Among its properties, Sr0.2Ba0.8ReH9 has an ML-estimated bulk modulus of 25.7 GPa.